A fitted model's guesses for real and hypothetical materials (not first-principles results)

Compound  Symmetry  Case  Functional  Ionization potential (IP) [eV]
ZrS$_{3}$  #63  (130)-oriented surface, from the bulk band edges  ML-r2SCAN+rVV10  5.96
NiW2O7  C2/c  (021) surface, from the bulk band edges  ML-hybrid DFT (HSE06)  9.25